All values below are estimates from a machine-learned model of what the named method would give, not calculations or measurements. Some random noise has been added.

The short answer is that the ML-r2SCAN meta-GGA segregation energy (negative when the best interface site is more stable than a site inside the semiconductor) for one aluminum atom in an interstitial position in the interfacial region of bismuth/silicon (001) (remark: an idealized interface) is about -1.6 eV.
System: an interstitial molybdenum atom at the interface of silicon (110) with an overlayer of Ni3Ge (remark: an idealized interface); functional: ML-r2SCAN meta-GGA; segregation energy: about -2.3 eV.
We consider a single niobium interstitial located at the germanium (001)/cobalt monosilicide boundary (remark: an idealized interface), for which the ML-r2SCAN meta-GGA best-site segregation energy (interface minus semiconductor interior) is -3.18 eV.
In the ML-r2SCAN meta-GGA description of a substitutional nitrogen atom at the buried interface of trimolybdenum silicide-covered germanium (001) (remark: an idealized interface), the interfacial segregation energy (energy at the preferred interface site, taking the semiconductor interior as zero) is -2.24 eV.
Next is the aluminum interstitial at the interface of ScNiGa2 on silicon (001) (remark: an idealized interface), where ML-r2SCAN meta-GGA puts the bulk-to-interface segregation energy at about -2.3 eV.
At the ML-r2SCAN meta-GGA level, the interface segregation energy (referenced to the dopant inside the semiconductor, negative if the best interface site attracts it) for interstitial zirconium located at the silicon (110)/Ti2AlN (MAX phase) boundary (remark: an idealized interface) is about -2.50 eV.
Turning to tungsten at an interstitial site placed at the titanium diboride (AlB2 type)-on-silicon (111) interface (remark: an idealized interface), the ML-r2SCAN meta-GGA bulk-to-interface segregation energy amounts to -2.6 eV.
ML-r2SCAN meta-GGA predicts the segregation energy (final minus initial energy as the dopant leaves the semiconductor interior for the best interface site) for a substitutional zinc atom at the interface that silicon (001) forms with Er5Si3 (remark: an idealized interface) to be -1.6 eV.
Estimated dopant segregation energy (positive if the dopant prefers the semiconductor interior to every interface site) for the tellurium-on-Si substitution at the buried interface of a-Si0.6Ca0.4O1.16N0.29-covered SiGe (001) (remark: an idealized interface; a learned potential made the glass) (ML-r2SCAN meta-GGA): about -0.51 eV.
Applied to an extra oxygen atom between lattice sites at the boundary between silicon (111) and a film of titanium aluminide (L10) (remark: an idealized interface), ML-r2SCAN meta-GGA gives the segregation energy (energy change on moving the dopant from inside the semiconductor to its most stable interface site) as -1.0 eV.
